compound, theory, remark, low-frequency dielectric constant
non-crystalline Zr₀.₈₁Ba₀.₁₁Al₀.₀₈O₁.₈₅, ML-r2SCAN, a learned potential made the glass, 21
"non-crystalline tungsten calcium boron yttrium oxynitride (Ca/(W+Ca+B+Y) = 0.19, B/(W+Ca+B+Y) = 0.13, Y/(W+Ca+B+Y) = 0.06, N/(N+O) = 0.07)", ML-r2SCAN, a learned potential made the glass, 10
non-crystalline Se₀.₅₆Sb₀.₁₇Te₀.₁₇Ge₀.₁, ML-r2SCAN, a learned potential made the glass, 19
amorphous Ga30As31Te6Se33, ML-r2SCAN, a learned potential made the glass, 14
"non-crystalline lanthanum tantalum zirconium oxynitride (Ta/(La+Ta+Zr) = 0.34, Zr/(La+Ta+Zr) = 0.16, N/(N+O) = 0.23)", ML-r2SCAN, a learned potential made the glass, 24
non-crystalline Si₀.₅₃Al₀.₃₆Ca₀.₁₁O₁.₇₁, ML-r2SCAN, a learned potential made the glass, 6.0
amorphous Mo43Ta41La16 oxide, ML-r2SCAN, a learned potential made the glass, 16
non-crystalline Lu₀.₄₉B₀.₃₈Si₀.₁₃O₁.₅₇, ML-r2SCAN, a learned potential made the glass, 10
non-crystalline Si₀.₆₅Zr₀.₂₈B₀.₀₇O₁.₉₆, ML-r2SCAN, a learned potential made the glass, 6.6
non-crystalline Al₀.₇₂Nb₀.₁₆Ca₀.₁₂O₁.₆, ML-r2SCAN, a learned potential made the glass, 11
non-crystalline Se₀.₅₈As₀.₂₉Te₀.₀₈Ge₀.₀₅, ML-r2SCAN, a learned potential made the glass, 12
non-crystalline Bi₀.₅₉Ta₀.₄₁O₁.₉₁, ML-r2SCAN, a learned potential made the glass, 26
non-crystalline Al₀.₆₈Si₀.₂₇B₀.₀₅O₁.₆₄, ML-r2SCAN, a learned potential made the glass, 6.9
non-crystalline La₀.₆₇Zr₀.₂Ti₀.₁₃O₁.₆₇, ML-r2SCAN, a learned potential made the glass, 25
amorphous Ge5Se52Sn43, ML-r2SCAN, a learned potential made the glass, 29
amorphous Ta84Fe10Zr6 oxide, ML-r2SCAN, a learned potential made the glass, 19
amorphous La44Hf29Si19Y8 oxide, ML-r2SCAN, a learned potential made the glass, 19
non-crystalline S₀.₆₆Sb₀.₂In₀.₁₄, ML-r2SCAN, a learned potential made the glass, 18
non-crystalline S₀.₆₂Ge₀.₂₁Te₀.₁₄Sb₀.₀₃, ML-r2SCAN, a learned potential made the glass, 8
non-crystalline Zr₀.₄₁Ca₀.₃₄Hf₀.₂₅O₁.₆₆, ML-r2SCAN, a learned potential made the glass, 19
non-crystalline Sb₀.₅₂Se₀.₄Ge₀.₀₈, ML-r2SCAN, a learned potential made the glass, 32
non-crystalline Ti₀.₆₃Nb₀.₃₅Ta₀.₀₂O₂.₁₉, ML-r2SCAN, a learned potential made the glass, 29
non-crystalline Se₀.₄₆Te₀.₃₇Si₀.₁₇, ML-r2SCAN, a learned potential made the glass, 13
amorphous N43Ge31Ta21Nb5 oxide, ML-r2SCAN, a learned potential made the glass, 10
non-crystalline Ga₀.₅₈Mg₀.₃₁Bi₀.₁₁O₁.₃₄, ML-r2SCAN, a learned potential made the glass, 13
amorphous Si13Ge31S48Te8, ML-r2SCAN, a learned potential made the glass, 12
non-crystalline La₀.₃₇Hf₀.₃₃Zr₀.₁₈Al₀.₁₂O₁.₇₅, ML-r2SCAN, a learned potential made the glass, 21
amorphous Te64Hf15Zn13Si8 oxide, ML-r2SCAN, a learned potential made the glass, 17
amorphous Ti37S25Se38, ML-r2SCAN, a learned potential made the glass, 24
"amorphous Ga–Si–O (21.8 at.% Ga, 15.2 at.% Si and 63 at.% O)", ML-r2SCAN, a learned potential made the glass, 7.4
"non-crystalline silicon aluminum oxynitride (Al/(Si+Al) = 0.15, N/(N+O) = 0.56)", ML-r2SCAN, a learned potential made the glass, 7.1
non-crystalline W₀.₈₁Ba₀.₁₂B₀.₀₇O₂.₆₆, ML-r2SCAN, a learned potential made the glass, 11